Approximate values from a learned model for materials that may not exist:

With ML-DFT-r2SCAN, we obtain for YAl2Mg6 (space group P6/mmm) a mean acoustic wave velocity of 3.87 km s⁻¹.

With ML-DFT-r2SCAN, we obtain for Ba9Zn3Ag8B2Pd5 (space group P3m1) a mean acoustic wave velocity of 1.62 km s⁻¹.

Calculations on ErNaSe₂ (space group R-3m, No. 166) with ML-r²SCAN+rVV10 yield a mean acoustic wave velocity of 2.54 km s⁻¹.

Calculations on NaO₈PbPt₆ (space group Pm-3, No. 200) with ML-DFT-r2SCAN yield a mean acoustic wave velocity of 2.46 km s⁻¹.

With ML-DFT-r2SCAN, we obtain for AlGaMo (space group Cmcm, No. 63) a mean acoustic wave velocity of 4.36 km s⁻¹.

With ML-DFT-r2SCAN, we obtain for Co₂TaY (space group P4/mmm, No. 123) a mean acoustic wave velocity of 2.95 km s⁻¹.

Calculations on B₂Fe₃Tb (space group P6/mmm, No. 191) with ML-DFT-r2SCAN yield a mean acoustic wave velocity of 3.75 km s⁻¹.

With ML-DFT-r2SCAN, we obtain for MgFeZn4Ga2 (space group P4/mmm) a mean acoustic wave velocity of 2.68 km s⁻¹.

With ML-DFT-r2SCAN, we obtain for Ca3Mg2AgAu2In (space group Amm2) a mean acoustic wave velocity of 2.02 km s⁻¹.

Calculations on Ag₂CuLa₃ (space group P4/mmm, No. 123) with ML-DFT-r2SCAN yield a mean acoustic wave velocity of 1.80 km s⁻¹.

Calculations on BaCaPt4 (space group F-43m) with ML-DFT-r2SCAN yield a mean acoustic wave velocity of 2.15 km s⁻¹.

Calculations on C₂CoFe₈Mn₃Ru₄ (space group P4/mmm, No. 123) with ML-DFT-r2SCAN yield a mean acoustic wave velocity of 3.63 km s⁻¹.

Calculations on As₂Pd₄Zr (space group P4₂/mnm, No. 136) with ML-DFT-r2SCAN yield a mean acoustic wave velocity of 2.20 km s⁻¹.

Calculations on MnSTe (space group F-43m, No. 216) with ML-DFT-r2SCAN yield a mean acoustic wave velocity of 2.14 km s⁻¹.

Calculations on N₃NiSr (space group C2/m, No. 12) with ML-DFT-r2SCAN yield a mean acoustic wave velocity of 2.18 km s⁻¹.

Calculations on AgYbZnF6 (space group P-31c) with ML-DFT-r2SCAN yield a mean acoustic wave velocity of 1.85 km s⁻¹.

With ML-DFT-r2SCAN, we obtain for TiMnPt2 (space group P4/mmm) a mean acoustic wave velocity of 2.86 km s⁻¹.

With ML-DFT-r2SCAN, we obtain for AgCuMgSc (space group F-43m, No. 216) a mean acoustic wave velocity of 2.78 km s⁻¹.

With ML-DFT-r2SCAN, we obtain for CLaSnY₂ (space group P4/mmm, No. 123) a mean acoustic wave velocity of 3.40 km s⁻¹.

With ML-DFT-r2SCAN, we obtain for In₂Sr₅ (space group C2/m, No. 12) a mean acoustic wave velocity of 1.95 km s⁻¹.

With ML-DFT-r2SCAN, we obtain for Ir₇W (space group P-6m2, No. 187) a mean acoustic wave velocity of 3.25 km s⁻¹.

With ML-DFT-r2SCAN, we obtain for Ir₃Mg₃Pt₄Y₂₁ (space group Amm2, No. 38) a mean acoustic wave velocity of 2.05 km s⁻¹.

Calculations on Cu₂GaMnS₄ (space group I-4, No. 82) with ML-DFT-r2SCAN yield a mean acoustic wave velocity of 2.80 km s⁻¹.

Calculations on CaFe₂Mg₅ (space group Immm, No. 71) with ML-DFT-r2SCAN yield a mean acoustic wave velocity of 3.40 km s⁻¹.